These calculated values have been blurred a little, so none is exact

{"compound": "monoclinic HfO2", "system": "W–C complex (W_Hf–C_O)", "method": "approximate HSE06", "remark": "the host may rearrange around C_O–W_Hf(+7); C_O–W_Hf(+7) may not be converged; C_O–W_Hf can rearrange into a lower defect", "association energy (positive means attraction) for C_O^{5+} + W_Hf^{2+} → (C_O–W_Hf)^{7+} [eV]": -1.04}
{"compound": "beta-Ga2O3", "space_group": "C2/m", "system": "F on O's site next to Hf on Ga's site", "method": "approximate HSE06", "association energy (positive means attraction) for E_F at the CBM [eV]": -0.53}
{"compound": "2H-MoS2", "space_group": "P63/mmc", "system": "Ta on Mo's site next to a vacancy of Mo", "method": "approximate HSE06", "(−/0) charge transition level above the VBM [eV]": 0.13}
{"compound": "bixbyite In2O3", "space_group": "Ia-3", "system": "vacancy–Zr complex (v_In–Zr_In)", "method": "approximate HSE06", "remark": "the host may rearrange around Zr_In–v_In(+1)", "(2−/+) charge transition level above the VBM [eV]": 2.18}